About these data: all values are estimated by a machine-learned model of the named method and are neither calculated nor measured. Some random noise has been added.

With the ML-estimated HSE06 functional, the attachment energy (one extra neutral interstitial joining a neutral cluster, positive if bound) for a vacancy decorated with one C on adjacent substitutional sites in Ge (Fd-3m) after capturing one Nb atom in an interstitial position works out to 4.4 eV.
For a single O interstitial held at a vacancy with four Te on neighbouring lattice sites in silicon (remark: all defects neutral), the interstitial trapping energy at the ML-estimated HSE06 level of theory is 0.8 eV.
If you need the defect-pair binding energy (all species neutral, positive for attraction) for the Sb_Si substitutional defect paired with Ba on the Si sublattice at nearest-neighbour distance in silicon, ML-estimated HSE06 gives about 1.49 eV.
For the 1NN complex of the H_i defect with Be occupying one Si site in SiGe (F-43m), the association energy (energy released on pairing, with all species neutral) expected from ML-estimated HSE06 is 1.79 eV.
As for the nearest-neighbour configuration of an interstitial Ag atom and substitutional Au in Si (Fd-3m), the pair binding energy (neutral charge states, negative if unbound) with ML-estimated HSE06 comes out at 1.2 eV.
Q: What is the ML-estimated HSE06 binding energy (cost of moving the two defects far apart, all species neutral) for the Sn_Si substitutional defect and the C_i defect in adjacent positions in the SiGe, ordered as zinc blende (the real alloy is random) lattice? A: about 0.6 eV.
For the first-neighbour pair formed by the Pt_Ge substitutional defect and Hf at an interstitial site in Ge (Fd-3m), the ML-estimated HSE06 binding energy (neutral pair relative to its separate neutral parts, positive if bound) is 2.3 eV.
The ML-estimated HSE06 functional places the interstitial binding energy (relative to the existing neutral cluster and a distant neutral interstitial, positive if bound) for the defect in Si made by adding the B_i defect to a dopant-vacancy complex of composition B3V at 4.8 eV.
The short answer is that the ML-estimated HSE06 pairing energy (isolated neutral defects minus neutral pair, positive if bound) for a single In atom replacing Si and the Ru interstitial in adjacent positions in the SiGe lattice is 1.5 eV.
In ML-estimated HSE06, the binding energy associated with a vacancy paired with Ag at an interstitial site at nearest-neighbour distance in Ge (Fd-3m) (remark: all defects neutral) is 2.9 eV.
Q: What is the ML-estimated HSE06 pair binding energy (neutral charge states, negative if unbound) for the Ru interstitial in the first coordination shell of Sr occupying one Ge site in SiGe, ordered as zinc blende (the real alloy is random)? A: about 2.8 eV.
The pair binding energy (energy of the isolated neutral defects minus that of the neutral pair) for the Mo interstitial immediately neighbouring Y on a host lattice site in Si, according to ML-estimated HSE06, is about 2.08 eV.
Here the binding energy for the nearest-neighbour configuration of Mo on a host lattice site and C at a site normally held by Ge in Ge (remark: all defects neutral) is given by ML-estimated HSE06 as 1.16 eV.
The ML-estimated HSE06 value of the capture energy (drop in energy on adding one neutral interstitial to the neutral cluster) for the complex formed when interstitial Mo joins a single Be4V defect in Si is about 2.1 eV.
Question: For the 1NN complex of the Zn-on-Si substitution with a single Sc atom replacing Si in Si, what is the neutral-state binding energy in ML-estimated HSE06? Answer: 1.7 eV.
For Cd at a site normally held by Si immediately neighbouring one P atom in place of a host Ge atom in SiGe, ML-estimated HSE06 gives the neutral-state binding energy as about 2.1 eV.
As for a single S interstitial trapped by the dopant-decorated vacancy Mg3V in Si (Fd-3m), the sequential binding energy (energy with which the preformed neutral cluster holds one further neutral interstitial) with ML-estimated HSE06 comes out at about 4.5 eV.
